material=Li5Al3F14, property=ML-estimated refractive index, value=1.37